Neural-network predictions for real and hypothetical materials (not first-principles results).

With ML-r²SCAN+rVV10, we obtain for non-crystalline HfYWOx (Hf:Y:W = 70:18:12) (remark: a learned potential made the glass) a ΔE_form of -3.5 eV per atom.

Calculations on Rb2UOCl5 in I4mm with ML-r²SCAN+U yield a predicted energy gap of 2.5 eV.